Approximate values from a learned model for known or invented materials:

We ran ML-DFT (r2SCAN) on RhIrZn₄ (I4₁/amd) and found that its root mean square (RMS) electron velocity on the Fermi surface is 7.2 ×10⁵ m/s. We ran ML-DFT (r2SCAN) on SiGe3Pd48N16 (I4/mmm) and found that its root mean square (RMS) electron velocity on the Fermi surface is 2.4 ×10⁵ m/s. When SrPd3Zn9 (C2/m) is calculated with ML-DFT (r2SCAN), the root mean square (RMS) electron velocity on the Fermi surface is 6.5 ×10⁵ m/s. When La6Au2NC (P21/c) is calculated with ML-r2SCAN+rVV10, the root mean square (RMS) electron velocity on the Fermi surface is 2.3 ×10⁵ m/s. When HfPt₂Si₂ (I4/mmm) is calculated with ML-DFT (r2SCAN), the root mean square (RMS) electron velocity on the Fermi surface is 6.4 ×10⁵ m/s. We ran ML-DFT (r2SCAN) on Te₃Sc₅ (Cmmm) and found that its root mean square (RMS) electron velocity on the Fermi surface is 2.9 ×10⁵ m/s. We ran ML-DFT (r2SCAN) on V2AgRu (Fm-3m) and found that its root mean square (RMS) electron velocity on the Fermi surface is 3.2 ×10⁵ m/s. When LaCuPd (Pnma) is calculated with ML-DFT (r2SCAN), the root mean square (RMS) electron velocity on the Fermi surface is 4.1 ×10⁵ m/s. When BaNiIrP₂ (I4̄m2) is calculated with ML-DFT (r2SCAN), the root mean square (RMS) electron velocity on the Fermi surface is 4.4 ×10⁵ m/s. When AgSnSeS (P4mm) is calculated with ML-r2SCAN+rVV10, the root mean square (RMS) electron velocity on the Fermi surface is 9 ×10⁵ m/s. When SrRu₄Mg₆ (I4̄2m) is calculated with ML-DFT (r2SCAN), the root mean square (RMS) electron velocity on the Fermi surface is 2.9 ×10⁵ m/s. We ran ML-DFT (r2SCAN) on TlMnHfS₃ (P4/nmm) and found that its root mean square (RMS) electron velocity on the Fermi surface is 4.0 ×10⁵ m/s. We ran ML-DFT (r2SCAN) on BaMgGa (P-62m) and found that its root mean square (RMS) electron velocity on the Fermi surface is 3.3 ×10⁵ m/s. We ran ML-DFT (r2SCAN) on BaIrAl₄ (Pmma) and found that its root mean square (RMS) electron velocity on the Fermi surface is 5.6 ×10⁵ m/s. We ran ML-r2SCAN+rVV10 on KV₅Se₈ (C2/m) and found that its root mean square (RMS) electron velocity on the Fermi surface is 1.2 ×10⁵ m/s. When Te₃Co₂RhGa₃ (P6̄2m) is calculated with ML-DFT (r2SCAN), the root mean square (RMS) electron velocity on the Fermi surface is 3.0 ×10⁵ m/s. We ran ML-DFT (r2SCAN) on Ac₂W₂Si₂C (C2/m) and found that its root mean square (RMS) electron velocity on the Fermi surface is 3.9 ×10⁵ m/s. When Cu₂Ag₅Sn₅ (C2/m) is calculated with ML-DFT (r2SCAN), the root mean square (RMS) electron velocity on the Fermi surface is 9 ×10⁵ m/s. We ran ML-DFT (r2SCAN) on K₅(TaGe₂)₃ (Im3̄m) and found that its root mean square (RMS) electron velocity on the Fermi surface is 2.7 ×10⁵ m/s. When Sn₃MgPt₂ (P4/mmm) is calculated with ML-DFT (r2SCAN), the root mean square (RMS) electron velocity on the Fermi surface is 7.8 ×10⁵ m/s. When Ti5Fe4Ru (P4/m) is calculated with ML-DFT (r2SCAN), the root mean square (RMS) electron velocity on the Fermi surface is 5.2 ×10⁵ m/s. We ran ML-DFT (r2SCAN) on YMgRu₄Pt₆W₂ (Pm) and found that its root mean square (RMS) electron velocity on the Fermi surface is 3.4 ×10⁵ m/s. We ran ML-DFT (r2SCAN) on Y2MgZnSn2Bi2 (Amm2) and found that its root mean square (RMS) electron velocity on the Fermi surface is 6.7 ×10⁵ m/s. We ran ML-DFT (r2SCAN) on Sc₄AsSe₆ (Cmcm) and found that its root mean square (RMS) electron velocity on the Fermi surface is 4.6 ×10⁵ m/s. We ran ML-DFT (r2SCAN) on Mg₃PtGa₂ (P4/mmm) and found that its root mean square (RMS) electron velocity on the Fermi surface is 12 ×10⁵ m/s. We ran ML-DFT (r2SCAN) on Ta₂SnCe (P6₃/mmc) and found that its root mean square (RMS) electron velocity on the Fermi surface is 2.6 ×10⁵ m/s. When HfRe2Al2 (P4/mbm) is calculated with ML-DFT (r2SCAN), the root mean square (RMS) electron velocity on the Fermi surface is 3.5 ×10⁵ m/s. When Hg₆PtP₂Se₃ (C2/m) is calculated with ML-DFT (r2SCAN), the root mean square (RMS) electron velocity on the Fermi surface is 4.7 ×10⁵ m/s. When Ag₃Au₈ (C2/m) is calculated with ML-DFT (r2SCAN), the root mean square (RMS) electron velocity on the Fermi surface is 13 ×10⁵ m/s. We ran ML-DFT (r2SCAN) on Y₄Zn₃Bi₄Ir (Pm) and found that its root mean square (RMS) electron velocity on the Fermi surface is 4.1 ×10⁵ m/s. When NbRh₄Pt₃ (P4/mmm) is calculated with ML-DFT (r2SCAN), the root mean square (RMS) electron velocity on the Fermi surface is 4.1 ×10⁵ m/s. When Ni₁₃Ir₈B₈ (Fm3̄m) is calculated with ML-DFT (r2SCAN), the root mean square (RMS) electron velocity on the Fermi surface is 2.1 ×10⁵ m/s.